Machine-learning estimates for known or invented materials (not calculations).

ML-r²SCAN gives the (001) CrRuRh4 surface (space group C2/m) an E_vac − EF of 4.75 eV.
ML-HSE06 + spin-orbit coupling gives the interface of AlGaP (81.25% Al) with Al0.0625Ga0.9375As0.1875P0.8125 on a (001) AlAs0.75Sb0.25 substrate (remark: this method failed a lab check) a valence band lineup (Al0.8125Ga0.1875P measured from Al0.0625Ga0.9375As0.1875P0.8125) of -0.49 eV.